Crystal; Symmetry; Case; Theory; Ionisation energy [eV]
CsCrUO6; P2_1/c, No. 14; (010) surface plane; ML-r2SCAN+U; 5.1
Mg2MnTe2Se2; Pa-3; (100) surface; ML-r²SCAN; 5.4
KYO2; R-3m, No. 166; (10-11) surface plane; ML-r²SCAN; 3.4
LiMg2Y2AsS4; C2/m, No. 12; (31-2) surface plane; ML-r2SCAN+rVV10; 4.6